Estimated by a model fitted to DFT

With ML-HSE, we obtain for interstitial F next to interstitial Na in monoclinic HfO2 (P21/c) a binding energy (positive if they attract) (F_i(-1) + Na_i(+1) → F_i–Na_i(0)) of 0.67 eV.

Calculations on Cr on Ge's site next to interstitial F in diamond-cubic Ge (Fd-3m) with ML-estimated HSE yield a binding energy (positive if they attract) (Cr_Ge(0) + F_i(+1) → Cr_Ge–F_i(+1)) of 0.47 eV.

With surrogate HSE, we obtain for a pair made of C substituting for O and Mn substituting for In in cubic In<sub>2</sub>O<sub>3</sub> a binding energy (positive if they attract) (C_O(+5) + Mn_In(+1) → C_O–Mn_In(+6)) of 0.42 eV.

Calculations on a pair made of Si substituting for O and a K interstitial in monoclinic ZrO<sub>2</sub> (No. 14) with estimated HSE yield a binding energy (positive if they attract) (Fermi level at mid-gap) of -0.24 eV.

With ML-predicted HSE, we obtain for a pair made of a substitutional P dopant and a Cu interstitial in C (No. 227) a binding energy (positive if they attract) (P_C(+1) + Cu_i(0) → P_C–Cu_i(+1)) of 0.18 eV.

Calculations on a pair made of Li substituting for Hf and Re substituting for Zr in HfZrO<sub>4</sub> (No. 7) (ordered alloy) with ML-predicted HSE yield a binding energy (positive if they attract) (Fermi level at the host's own trapped hole's level) of 0.11 eV.

Calculations on a pair made of B substituting for Si and Sb substituting for Si in 4H-SiC with surrogate HSE yield a binding energy (positive if they attract) (Fermi level at the valence band's top) of 0.32 eV.

Calculations on a pair made of P substituting for Ga and a Be interstitial in wurtzite GaN (No. 186) with ML-predicted HSE yield a binding energy (positive if they attract) (Fermi level at the valence band's top) of -1.71 eV.

Calculations on Na on Mo's site next to Si on S's site in 2H-MoS2 (P63/mmc) with ML-predicted HSE yield a binding energy (positive if they attract) (Na_Mo(-1) + Si_S(0) → Na_Mo–Si_S(-1)) of 1.49 eV.

With estimated HSE, we obtain for a pair made of Ta substituting for Sn and a C interstitial in alpha-SnO a binding energy (positive if they attract) (Ta_Sn(+1) + C_i(+2) → Ta_Sn–C_i(+3)) of -0.26 eV.

Calculations on a pair made of Hf substituting for B and Li substituting for B in cubic BN with ML-HSE yield a binding energy (positive if they attract) (Hf_B(+1) + Li_B(0) → Hf_B–Li_B(+1)) of 1.35 eV.

Calculations on a pair made of O substituting for Se and a F interstitial in zincblende ZnSe (No. 216) with ML-estimated HSE yield a binding energy (positive if they attract) (O_Se(0) + F_i(0) → O_Se–F_i(0)) of 0.48 eV.

With ML-estimated HSE, we obtain for a pair made of Si substituting for Al and a C interstitial in alpha-Al<sub>2</sub>O<sub>3</sub> a binding energy (positive if they attract) (Si_Al(+1) + C_i(+2) → Si_Al–C_i(+3)) of -0.25 eV.

With ML-predicted HSE, we obtain for a pair made of Lu substituting for In and a Cr interstitial in InGaZnO<sub>4</sub> (No. 10) (ordered alloy) a binding energy (positive if they attract) (Lu_In(0) + Cr_i(+4) → Lu_In–Cr_i(+4)) of 0.11 eV.

Calculations on a pair made of Zr substituting for Ga and a Cr interstitial in beta-Ga<sub>2</sub>O<sub>3</sub> (No. 12) with ML-predicted HSE yield a binding energy (positive if they attract) (Zr_Ga(+1) + Cr_i(0) → Zr_Ga–Cr_i(+1)) of 0.15 eV.

Calculations on a pair made of Zr substituting for Si and a Be interstitial in α-quartz SiO<sub>2</sub> (No. 154) with ML-predicted HSE yield a binding energy (positive if they attract) (Fermi level at the valence band's top) of 0.39 eV.

Calculations on a pair made of C substituting for O and F substituting for O in rutile SnO<sub>2</sub> (No. 136) with surrogate HSE yield a binding energy (positive if they attract) (C_O(+4) + F_O(+1) → C_O–F_O(+5)) of -1.06 eV.

Calculations on As on La's site next to C on La's site in hexagonal La2O3 (P-3m1) with ML-estimated HSE yield a binding energy (positive if they attract) (As_La(-2) + C_La(-5) → As_La–C_La(-7)) of 0.1 eV.

With ML-estimated HSE, we obtain for a pair made of a C interstitial and the F self-interstitial in CaF<sub>2</sub> (No. 225) a binding energy (positive if they attract) (C_i(-1) + F_i(-1) → C_i–F_i(-2)) of -0.37 eV.

Calculations on a pair made of Mo substituting for Zn and a N interstitial in zincite (ZnO) with ML-HSE yield a binding energy (positive if they attract) (Mo_Zn(+2) + N_i(0) → Mo_Zn–N_i(+2)) of 1.42 eV.